Neural-network predictions for possibly hypothetical materials (not calculations).

[ML-DFT (r2SCAN)] CrIr (Pm-3m): elastic constant (C44) = 200 GPa
[ML-r²SCAN+rVV10] PdCoGa2Te4 (I-4): elastic constant (C44) = 27 GPa
[ML-DFT (r2SCAN)] iron manganese silicide Fe2Mn12Si7 (P-6, No. 174): elastic constant (C44) = 83 GPa
[ML-DFT (r2SCAN)] ScTiPd6 (Ibam): elastic constant (C44) = 86 GPa
[ML-DFT (r2SCAN)] zinc lead aluminum oxide ZnPbAl2O6 (Pbam, No. 55): elastic constant (C44) = 75 GPa
[ML-DFT (r2SCAN)] Ba-In compound BaIn2 (Cmmm, No. 65): elastic constant (C44) = 25 GPa
[ML-DFT (r2SCAN)] Y-Mg-Co compound Y2Mg2Co (I4/mmm, No. 139): elastic constant (C44) = 44 GPa
[ML-DFT (r2SCAN)] zirconium rhodium hydride ZrRhH3 (Cmcm, No. 63): elastic constant (C44) = 62 GPa
[ML-r²SCAN+rVV10] bismuth phosphide BiP2 (C2/m, No. 12): elastic constant (C44) = 20 GPa
[ML-DFT (r2SCAN)] Tb-Hf-Al compound Tb4HfAl15 (R-3m, No. 166): elastic constant (C44) = 72 GPa
[ML-DFT (r2SCAN)] Mn-Pt-Cu compound MnPt3Cu4 (Immm, No. 71): elastic constant (C44) = 96 GPa
[ML-DFT (r2SCAN)] AuIn3 (P63/mmc): elastic constant (C44) = 11 GPa